Formula	Symmetry	Case	Functional	Remark	Acceptor ionization energy (0/-1) [eV]
orthorhombic AuAsS	Pca2_1	oxygen substituting for sulfur	ML-r2SCAN+rVV10 with HSE06 band edges	further charges may be stable	0.77
rhombohedral Ba6CaTiB6O18	R-3	oxygen-site vacancy	ML-DD-RSH-CAM	further charges may be stable	6.01
Rb4CdSb2	R-3m	Rb vacancy	ML-r2SCAN+rVV10 with HSE06 band edges	further charges may be stable	0.52
monoclinic Be2Ge2AsP3	C2	oxygen substituting for phosphorus	ML-HSE06	further charges may be stable	0.85
trigonal GaAsO4	P3_121	molybdenum substituting for arsenic	ML-HSE06	further charges may be stable	5.22
tetragonal BeB2O4	I-42d	fluorine substituting for oxygen	ML-DD-RSH-CAM	further charges may be stable	8.60
orthorhombic K2Te3	Cmc2_1	nitrogen substituting for tellurium	ML-DD-RSH-CAM	further charges may be stable	1.12
tetragonal GeRuO4	I4_1md	ruthenium-on-germanium antisite	ML-r2SCAN with HSE06 band edges	further charges may be stable	1.75
Cd2InGaCu2S6	P21212	Mg on In's site	ML-r2SCAN with HSE06 band edges	further charges may be stable	0.12
tetragonal Cd3MgTe4	P4_2/mnm	tellurium-on-cadmium antisite	ML-r2SCAN with HSE06 band edges	further charges may be stable	1.49
rhombohedral InBO3	R-3c	magnesium substituting for boron	ML-HSE06	further charges may be stable	1.06
Na2B2S5	Pnma	B vacancy	ML-r2SCAN with HSE06 band edges	further charges may be stable	1.53